Machine-learning estimates, not calculations

Q: What does ML-HSE06 give for one Zr atom in place of a host Sc atom directly beside a single Ga atom replacing Sc in bixbyite Sc2O3?
A: The neutral-state association energy is 0.23 eV.

Q: What does ML-estimated HSE06 give for lanthanum in place of one hafnium atom paired with a chromium interstitial in baddeleyite-type HfO2 (remark: shallow levels aren't counted)?
A: The +1/0 level relative to the VBM is 3.02 eV.

Q: What does ML-predicted HSE06 give for a complex of Sr at a site normally held by La and the Si-on-O substitution at nearest-neighbour separation in A-La2O3?
A: The binding energy of the neutral pair is 2.76 eV.

Q: What does ML-HSE06 give for a nearest-neighbor pair of substitutional C on the N sublattice and an As atom occupying a N site in zinc-blende BN (remark: shallow levels aren't counted)?
A: The thermodynamic 0/-1 level above the valence band is 1.93 eV.

Task: estimate the surrogate HSE06 result for indium substituting for gallium next to a tungsten atom occupying a gallium site in β-Ga2O3 (remark: shallow levels aren't counted).
Answer: thermodynamic charge transition level (+1/0) from the valence band 3.54 eV

Q: What does estimated HSE06 give for a strontium atom occupying a silicon site beside phosphorus at an oxygen site in alpha-quartz SiO2 (P3221)?
A: The neutral-state association energy is 5.25 eV.

Q: What does ML-estimated HSE06 give for a nearest-neighbor pair of fluorine in place of one phosphorus atom and substitutional carbon on the phosphorus sublattice in zinc-blende InP?
A: The pair binding energy at total charge -1 is 0.24 eV.

Q: What does surrogate HSE06 give for a complex of a Sn_Al substitution and a Be atom at an interstitial site in wurtzite AlN (P63mc)?
A: The binding energy at E_F = mid-gap is -0.95 eV.

Task: estimate the estimated r2SCAN result for the +5 state of Sb atom at an interstitial site in YOF (rhombohedral).
Answer: long-range migration barrier 2.99 eV

Task: estimate the ML-predicted HSE06 result for N at an O site paired with an O_i interstitial in monoclinic ZrO2 (P21/c).
Answer: association energy for N_O(-1) + O_i(-2) → N_O–O_i(-3) -0.28 eV

Task: estimate the ML-predicted HSE06 result for the nearest-neighbour configuration of the Li_Al substitutional defect and substitutional Si on the Al site in θ-Al2O3 (C2/m).
Answer: stabilization energy of the pair in Li_Al(-1) + Si_Al(+1) → Li_Al–Si_Al(0) 0.72 eV

Q: What does estimated HSE06 give for a Zr atom occupying a Ga site beside Y at a Ga site in InGaZnO4 (P2/m) (an ordered alloy)?
A: The fixed-charge binding energy for Y_Ga(0) + Zr_Ga(+1) → Y_Ga–Zr_Ga(+1) is 0.15 eV.

Task: estimate the ML-estimated HSE06 result for a single Ca atom replacing Ti paired with the Nb-on-Ti substitution at nearest-neighbour distance in anatase TiO2 (remark: shallow levels aren't counted).
Answer: +2/+1 level relative to the VBM 0.69 eV

Q: What does ML-estimated HSE06 give for the Cl_As-Si_Al complex in zinc-blende AlAs (remark: shallow levels aren't counted)?
A: The transition level below conduction band (+1/0) is 0.22 eV.

Q: What does ML-predicted HSE06 give for Ti in place of one Cu atom paired with an O_i interstitial in Cu2O (Pn-3m) (remark: shallow levels aren't counted)?
A: The thermodynamic 0/-1 level above the valence band is 1.24 eV.

Q: What does surrogate HSE06 give for the Al_C-Sr_C pair in diamond?
A: The pair binding energy at total charge 0 is 4.16 eV.